| formula | symmetry | theory | hole mass (along c) [m_e] |
|---|---|---|---|
| Y3ScO6 | Cmc21 | ML-r2SCAN | 1.8 |
| Cs2GeO4 | Pnma | ML-r2SCAN+rVV10 | 18 |
| CaHCl2 | C2/m | ML-r2SCAN+rVV10 | 2.7 |
| MgRe2GeF12 | P21 | ML-r2SCAN+U | 21 |
| Ba3O2(PO4) | Pnnm | ML-r2SCAN | 3 |
| Ba4Zn3F14 | P-62m | ML-r2SCAN | 11 |
| SnSb2Te4 | R3m | ML-r2SCAN+rVV10 | 0.4 |
| CuCoF3 | Pmn21 | ML-r2SCAN+U | 11 |
| CeH2S | I41 | ML-r2SCAN | 4 |
| RaGe(BO3)2 | R-3 | ML-r2SCAN | 7 |
| Rb2Na2InI3Cl4 | R-3 | ML-r2SCAN+rVV10 | 7 |
| CsMg4As3 | P4/mmm | ML-r2SCAN+rVV10 | 0.8 |
| Cd2(OH)3Br | C2/m | ML-r2SCAN | 2.1 |
| In5B5Te6P6 | C2 | ML-r2SCAN+rVV10 | 1.0 |
| ScGaTe2Se | P21/m | ML-r2SCAN+rVV10 | 1.4 |
| Cu2CrTi3(PO4)6 | R3 | ML-r2SCAN+U | 27 |